Machine-learned estimates follow: all values approximate what the named method would give, and none is a calculation or measurement. Some random noise has been added.

As for Au (001) on VB (111) (CrB type) with 7.6e14 atoms/cm² of boron where the two meet (remark: not checked against measurements), the interfacial work of separation with ML-predicted r2SCAN comes out at 2.2 J m⁻².
We consider K (110) on PtSi (210) (MnP type) with titanium at an areal density of 5.5 nm^-2 where the two meet (remark: not checked against measurements), for which the ML-predicted r2SCAN relaxed work of separation is about 0.8 J m⁻².
ML-predicted r2SCAN | the interface between Ta (110) and AlF3 (01-12) (rhombohedral trifluoride type) containing a sheet density of 7.3e14 boron atoms per cm² (remark: not checked against measurements) | relaxed interfacial work of separation | 0.4 J m⁻²
Method: ML-predicted r2SCAN; property: relaxed adhesion energy (work per area to split the interface, minimized over which surface keeps the impurity); structure: the Pt (111)/O-ended PtCoO2 (0001) (delafossite type) junction incorporating hydrogen at 8.3 atoms per nm² (remark: not checked against measurements); value: 0.84 J m⁻².
ML-predicted r2SCAN predicts the relaxed work of separation (impurity left on the energetically preferred surface) for K (110) on TiC (110) (rock salt type) with 9.3e14 oxygen atoms per square centimetre between them (remark: not checked against measurements) to be 1.8 J m⁻².
For the work of adhesion (energy per area to part the interface into relaxed surfaces, leaving the impurity where the energy is lower) for a layer of La (111) on a substrate of Hf-ended HfB2 (0001) (aluminium diboride type) with carbon at a coverage of 1.33 ML sandwiched between them (remark: this method has passed no lab check, and failed one on pairs that react), the ML-predicted r2SCAN+rVV10 value is 4.10 J m⁻².
When RuO2 (101) (rutile type) covered first with 12.3 atoms of boron per square nanometre and then with Ag (111) (remark: not checked against measurements) is treated with ML-predicted r2SCAN, the relaxed work of separation (impurity left on the energetically preferred surface) is 0.94 J m⁻².
The ML-predicted r2SCAN+rVV10 prediction for the relaxed film-substrate work of separation of an interface holding 2.6 atoms/nm² of hydrogen between Bi (0001) and Ti2N (101) (anti-rutile type) (remark: this method has passed no lab check, and failed one on pairs that react) is about 1.5 J m⁻².
Note on Pb (001) in contact with WO2 (111) (tugarinovite type) across an interface containing 10.9 atoms of chromium per square nanometre (remark: this method has passed no lab check, and failed one on pairs that react): relaxed separation work (lower of the values for leaving the impurity on the film or on the substrate) with ML-predicted r2SCAN+rVV10 is about 1.7 J m⁻².
With the ML-predicted r2SCAN functional, the relaxed separation work (lower of the values for leaving the impurity on the film or on the substrate) for a layer of Cr (110) on a substrate of TaN (001) (rock salt structure) with 1.0e15 fluorine atoms per square centimetre sandwiched between them (remark: not checked against measurements) works out to about 0.92 J m⁻².
The ML-predicted r2SCAN functional places the relaxed separation energy per unit area for a film of Pd (001) on ZrO2 (-111) (baddeleyite structure) with 1.0e15 atoms/cm² of oxygen at the interface (remark: not checked against measurements) at 0.48 J m⁻².
For the Pt3Sn (111)/PbO (001) (litharge type) junction incorporating a sheet density of 4.4e14 manganese atoms per cm² (remark: this method failed a lab check: a work of adhesion's change between two substrates), we find the ML-predicted r2SCAN+rVV10 work of adhesion (energy per area to part the interface into relaxed surfaces, leaving the impurity where the energy is lower) to be 1.4 J m⁻².
ML-predicted r2SCAN predicts the work of separation after relaxation for a film of In (101) on YAlO3 (100) (orthorhombic perovskite type) with a sheet density of 1.1e15 oxygen atoms per cm² at the interface (remark: not checked against measurements) to be 1.52 J m⁻².
The predicted relaxed separation energy per unit area for a layer of NiAl (110) on a substrate of YF3 (010) (β-YF3 type) with zirconium at an areal density of 10.8 nm^-2 sandwiched between them (remark: not checked against measurements), using ML-predicted r2SCAN, is 0.9 J m⁻².
Estimated work of adhesion (energy per area to part the interface into relaxed surfaces, leaving the impurity where the energy is lower) for Sn (100) on LiF (001) (rock salt type) with 7.0 atoms of chlorine per square nanometre between them (remark: this method failed a lab check: a work of adhesion's change between two substrates) (ML-predicted r2SCAN+rVV10): about 0.22 J m⁻².
Going by ML-predicted r2SCAN, the relaxed work of separation for Mo (110) deposited over 9.0 atoms of oxygen per square nanometre on PtSi (111) (MnP type) (remark: not checked against measurements) should be 1.6 J m⁻².
The work of separation obtained with ML-predicted r2SCAN+rVV10 for Mo (110)/ZrN (110) (rock salt type) with 1.4e15 atoms/cm² of boron between film and substrate (remark: this method has passed no lab check, and failed one on pairs that react) is about 4.6 J m⁻².
